ML estimates (not first-principles results)

A (11-2)-oriented surface of SnSe2 (stannic selenide) [C2/m] (from the bulk band edges) was studied in ML-HSE06, where its E_vac − E_VBM equals 6.3 eV.

Ba2Cl3F13 [P1] was studied in ML-r2SCAN, where its estimated bandgap energy equals 3.8 eV.

Cl in the W matrix (T = 550 K) was studied in ML-r2SCAN, where its Gibbs free energy of grain boundary segregation equals -2.8 eV.

LiAlAs2O7 [C2] was studied in ML-r2SCAN (remark: without LO-TO splitting), where its highest Γ-point phonon frequency equals 964 cm^-1.

Within ML-r2SCAN+rVV10 with HSE06 band edges, Rh(001) in contact with LaScO3(001) is found to have an electron injection barrier of 2.7 eV.

amorphous 40.4Nb2O5·35.1Al2O3·24.6TiO2 was studied in ML-r2SCAN with HSE06's shift (remark: a learned potential made the glass; this method failed a lab check), where its estimated Tauc band gap equals 4.3 eV.

Within ML-r2SCAN+rVV10, a-Ag11Si16Te68Se5 (remark: a learned potential made the glass) is found to have a density ρ of 5.5 g/cm³.

Within ML-r2SCAN, YbZn5GeMo2 [R3m] is found to have a room-temperature resistivity of 49 uOhm cm.

Within ML-r2SCAN+rVV10, the NiRh2Sb3(011) surface [Pnma] is found to have an E_vac − EF of 4.8 eV.

the Ba3Ag4Sn4(114) surface [Immm] was studied in ML-r2SCAN, where its surface energy γ equals 0.6 J/m^2.

Within ML-r2SCANh, ordered BaHg3Hf0.5Ti3.5O12 [R3] is found to have a high-frequency relative permittivity of 5.8.

Within ML-r2SCAN, Ba2TiGe2O8 [P4bm] is found to have a static εr of 13.

Within ML-r2SCAN, the neutral V_Ca defect in Ca2PtAl [R3m] (calcium chemical potential at its upper limit) is found to have a defect formation enthalpy ΔHf of 1.9 eV.

Within ML-r2SCAN+rVV10 with HSE06 band edges, 1L-TiS3 on a RuAl(110) electrode (remark: this method failed a lab check) is found to have an electron injection barrier of 0.0 eV.

Ru(0001) in contact with LaInO3(001) was studied in ML-r2SCAN+rVV10 with HSE06 band edges, where its electron injection barrier equals 1.5 eV.

Within ML-r2SCAN, Y and Nb on each other's sites in YNb3O9 [Pnma] (charge: 0) is found to have a ΔE for site exchange of a nearby atom pair of 2.1 eV.